Machine-learning estimates, not calculations

Within surrogate r2SCAN+rVV10, Fm-3m Ni(100) on P42/mnm Ti2N(111) is found to have a W_sep of 4.63 J/m².
rhombohedral RhF3(10-14) covered by L12 ThRh3(110) was studied in surrogate r2SCAN+rVV10 (remark: this method failed a lab check: work of separation), where its W_sep equals 3.55 J/m².
Within surrogate r2SCAN+rVV10, hexagonal AuSn(10-11) covered by cubic CoSi(100) is found to have a W_sep of 2.01 J/m².
Within surrogate r2SCAN+rVV10, tetragonal CsN3(112) covered by hexagonal Ho(0001) (remark: this method failed a lab check: work of separation) is found to have a W_sep of 1.56 J/m².
Within surrogate r2SCAN+rVV10, C15 YRh2(100) covered by rhombohedral Bi(0001) is found to have a W_sep of 2.02 J/m².
Within surrogate r2SCAN+rVV10, WC-type ZrTe(10-10) covered by cubic HfW2(111) is found to have a W_sep of 2.39 J/m².
Within surrogate r2SCAN+rVV10, tetragonal Ba2ZnN2(001) covered by cubic LiZn(110) (remark: this method failed a lab check: work of separation) is found to have a W_sep of 0.93 J/m².
Within surrogate r2SCAN+rVV10, β-YSF(0001) covered by orthorhombic TaNi3(001) (remark: this method failed a lab check: work of separation) is found to have a W_sep of 0.71 J/m².
Within surrogate r2SCAN+rVV10, cubic Co2MnSi(110) covered by cubic Ir(100) is found to have a W_sep of 5.38 J/m².
half-Heusler NbFeSb(110) covered by orthorhombic BiInO3(010) was studied in surrogate r2SCAN+rVV10, where its W_sep equals 2.37 J/m².
Within surrogate r2SCAN+rVV10, TiSi2(001) (C49 structure) covered by La(001) (remark: this method has passed no lab check, and failed one on pairs that react) is found to have a W_sep of 2.39 J/m².
cubic TmAu(111) covered by WC-type ZrTe(11-20) was studied in surrogate r2SCAN+rVV10, where its W_sep equals 1.84 J/m².
Fm-3m Pd(111) on Fd-3m Si(111) was studied in surrogate r2SCAN+rVV10 (remark: this method failed a lab check: work of separation), where its W_sep equals 4.03 J/m².
Within surrogate r2SCAN+rVV10, cubic InP(110) covered by trigonal Zr5Te6(10-11) (remark: this method failed a lab check: work of separation) is found to have a W_sep of 0.81 J/m².
1:2 ordered perovskite Ba3MgNb2O9(01-11) covered by tetragonal Ba4Sb2O(001) was studied in surrogate r2SCAN+rVV10, where its W_sep equals 0.97 J/m².
tetragonal Ca4Sb2O(001) covered by cubic GaN(110) was studied in surrogate r2SCAN+rVV10, where its W_sep equals 1.65 J/m².
NaCl-type HoS(100) covered by hexagonal VB2(10-12) was studied in surrogate r2SCAN+rVV10, where its W_sep equals 2.22 J/m².
marcasite-type NiSb2(101) covered by hexagonal La(0001) was studied in surrogate r2SCAN+rVV10, where its W_sep equals 2.53 J/m².
tetragonal CrO2(100) covered by L10 NbIr(100) was studied in surrogate r2SCAN+rVV10, where its W_sep equals 3.9 J/m².
Within surrogate r2SCAN+rVV10, TiSi2(111) (Fddd) covered by cubic SrHg(100) is found to have a W_sep of 1.93 J/m².
Within surrogate r2SCAN+rVV10, half-Heusler TaRuSb(110) covered by cubic FeSi(110) is found to have a W_sep of 4.36 J/m².
NbSi2(0001) (C40 type) covered by Ti(0001) was studied in surrogate r2SCAN+rVV10 (remark: this method has passed no lab check, and failed one on pairs that react), where its W_sep equals 4.58 J/m².
hexagonal TaSi2(0001) covered by cubic Fe(111) was studied in surrogate r2SCAN+rVV10, where its W_sep equals 4.34 J/m².
Within surrogate r2SCAN+rVV10, tetragonal Hf5Te4(110) covered by hexagonal Pd2Ge(10-10) is found to have a W_sep of 1.88 J/m².
hexagonal ZnO(11-20) covered by monoclinic Ni3Sn4(100) was studied in surrogate r2SCAN+rVV10 (remark: this method failed a lab check: work of separation), where its W_sep equals 1.57 J/m².
Within surrogate r2SCAN+rVV10, perovskite GdScO3(100) covered by antifluorite Ir2P(110) (remark: this method failed a lab check: work of separation) is found to have a W_sep of 1.91 J/m².
Within surrogate r2SCAN+rVV10, delafossite PtCoO2(01-12) covered by β′-NbRu(111) is found to have a W_sep of 3.26 J/m².
Within surrogate r2SCAN+rVV10, Fm-3m Rh(100) on P4/mmm MnPt(001) is found to have a W_sep of 5.08 J/m².
tetragonal Sr4P2O(001) covered by cubic Ge(111) was studied in surrogate r2SCAN+rVV10, where its W_sep equals 1.05 J/m².
Pm-3m ZrIr3(111) on R-3 La4Ti3O12(01-12) was studied in surrogate r2SCAN+rVV10 (remark: this method failed a lab check: work of separation), where its W_sep equals 1.89 J/m².
cubic PtSn2(111) covered by hexagonal VB2(10-11) was studied in surrogate r2SCAN+rVV10, where its W_sep equals 1.46 J/m².
Within surrogate r2SCAN+rVV10, P-3m1 Ag2F(10-10) on Fm-3m NiO(100) (remark: this method failed a lab check: work of separation) is found to have a W_sep of 1.71 J/m².